compound, symmetry, case, theory, formation enthalpy [eV]
BaGa2Te2, P21/c, "neutral Ga vacancy, Ga-rich", ML-r2SCAN+rVV10, 1.27
H22C31N8O7, "P-1, No. 2", "neutral missing carbon atom (v(C)), C-rich growth conditions", ML-r2SCAN+rVV10, 0.15
KNa7Mg4Si4O16, P21/c, "neutral O vacancy, O-rich", ML-HSE06 hybrid DFT, 5.98
Pt2MgO6, "P-31m, No. 162", "neutral missing platinum atom (v(Pt)), Pt-rich growth conditions", ML-r2SCAN meta-GGA, 4.87
Al3Ru2La2, "C2/m, No. 12", "neutral missing lanthanum atom (v(La)), La-rich growth conditions", ML-r2SCAN meta-GGA, 3.01
AlCd2AgTe4, "I-42m, No. 121", "neutral missing silver atom (v(Ag)), Ag-rich growth conditions", ML-r2SCAN+rVV10, 0.77
CuBi3SrS6, "Pmc2_1, No. 26", "neutral missing copper atom (v(Cu)), Cu-rich growth conditions", ML-r2SCAN+rVV10, 0.71
InZnMgY, "F-43m, No. 216", "neutral missing magnesium atom (v(Mg)), Mg-rich growth conditions", ML-r2SCAN meta-GGA, 0.19
SrNbCoP2O8, "P-1, No. 2", "neutral missing oxygen atom (v(O)), O-rich growth conditions", ML-r2SCAN+U, 4.75
NbMnO4, "P-1, No. 2", "neutral missing oxygen atom (v(O)), O-rich growth conditions", ML-r2SCANh, 3.62
ordered In0.75Ga0.25As, "P-43m, No. 215", "neutral missing indium atom (v(In)), In-rich growth conditions", ML-r2SCAN+rVV10, 3.60
perovskite VYO3, "Pnma, No. 62", "neutral missing yttrium atom (Va(Y)), Y-rich growth conditions", ML-r2SCAN+U, 6.81
HfZr12Sr3, P4/mmm, "neutral Hf vacancy, Hf-rich", ML-r2SCAN meta-GGA, 2.23
TiLi2N2, "P-3m1, No. 164", "neutral missing nitrogen atom (v(N)), N-rich growth conditions", ML-r2SCAN+D4, 3.21
HfMgO3, "Pc, No. 7", "neutral missing oxygen atom (v(O)), O-rich growth conditions", ML-r2SCAN meta-GGA, 7.03
Ca5Ti15C19, "P4/m, No. 83", "neutral missing carbon atom (v(C)), C-rich growth conditions", ML-r2SCAN meta-GGA, 0.02
Zn3O2Se, P42/mnm, "neutral Se vacancy, Se-rich", ML-r2SCAN meta-GGA, 3.03
CdNa2SiSeS3, "Cm, No. 8", "neutral missing sulfur atom (v(S)), S-rich growth conditions", ML-r2SCAN meta-GGA, 2.77
MgZn2S3, Cmc21, "neutral S vacancy, S-rich", ML-r2SCAN meta-GGA, 4.15
Li2MnNb2O5, R3m, "neutral Mn vacancy, Mn-rich", ML-r2SCAN+U, 1.02
InRh2Li, "Fm-3m, No. 225", "neutral missing indium atom (v(In)), In-rich growth conditions", ML-r2SCAN+rVV10, 3.80
W4RhZn2YO17, "P2, No. 3", "neutral missing oxygen atom (v(O)), O-rich growth conditions", ML-r2SCAN+U, 3.85
MgPd2In, Pmna, "neutral In vacancy, In-rich", ML-r2SCAN meta-GGA, 2.01
CaFe4V2O24S4, "P-1, No. 2", "neutral missing oxygen atom (Va(O)), O-rich growth conditions", ML-r2SCAN+rVV10, 2.37